- Ti₂PdNi₂(110) [P4/nmm]: ML-r2SCAN meta-GGA E_ads(H) from r2SCAN -1.0 eV
- ZrBa₄N₆(130) [Cmcm]: ML-r2SCAN meta-GGA E_ads(O) from r2SCAN -0.8 eV
- Ca₂LaGa₃(100) [Cmmm]: ML-RPBE RPBE adsorption energy of N -0.8 eV
- LuPdGe(100) [Pnma]: ML-RPBE E_ads of OH (RPBE) -1.8 eV
- Ni5Zn2Si [I4/mmm], (114) surface: ML-r2SCAN meta-GGA E_ads(S) from r2SCAN -2.0 eV
- Pu₃In₆Ir₉Pt₂₄W₈(101̄0) [P6/mmm]: an ML model of the study of adsorption in HSE06 (starting from r²SCAN's structures) ΔE_ads(COOH) at the HSE06 level -1.7 eV
- ThIrIn(112̄1) [P6̄2m]: an ML model of the study of adsorption in HSE06 (starting from r²SCAN's structures) ΔE_ads(NH₃) at the HSE06 level -0.9 eV
- Sc3SbSe2 [R-3m], (11-20) surface: an ML model of the study of adsorption in HSE06+D4 (starting from r²SCAN's structures) adsorption energy of sulfur from HSE06 with the D4 dispersion correction -2.7 eV
- TcOCl₂(101) [Immm]: ML-RPBE RPBE adsorption energy of H 0.1 eV
- AgO2Te4 [C2/m], (001) surface: ML-r2SCAN meta-GGA ΔE_OOH* (r2SCAN) 4.2 eV
- Ta₂CTe₂(011̄1) [P3̄m1]: ML-BEEF-vdW, on RPBE's structures adsorption energy ΔE_ads of CO calculated with the BEEF-vdW functional -0.7 eV
- Ti₃LaC₄(100) [Pm3̄m]: an ML model of the study of adsorption in HSE06+D4 (starting from r²SCAN+rVV10's structures) adsorption energy E_ads of CO calculated using HSE06 with the D4 dispersion correction -2.3 eV
- Y₃InS(100) [Pnma]: ML-RPBE RPBE adsorption energy of N -2.3 eV
- Ti₄AuAlC₂(112̄2) [P6̄m2]: an ML model of the study of adsorption in HSE06 (starting from r²SCAN's structures) ΔE_ads(OH) at the HSE06 level -2.3 eV
- Sc₃TaN₄(131) [Cmmm]: an ML model of the study of adsorption in HSE06+D4 (starting from r²SCAN's structures) adsorption energy of hydrogen from HSE06 with the D4 dispersion correction -0.2 eV
- Ni₃Pt₇Cu₂(111) [Fmmm]: ML-RPBE RPBE adsorption energy of O 0.8 eV